Rough figures, taken from calculations and perturbed at random

- Cu₂O in Pn3̄m, #224, interstitial B diffusion, cuprite, charge state +1: approximate r2SCAN (remark: The r2SCAN search in the smaller supercell gave a path whose top lies 0.4 eV above this path's highest saddle in that same cell; At the lowest form or the saddle a carrier is only weakly bound, and spreads over much of the supercell; The lowest form's or the saddle's largest moves, in the smaller cell and then in HSE06, add up to over 0.8 Å, so HSE06's value is less sure) 3D migration barrier 1.58 eV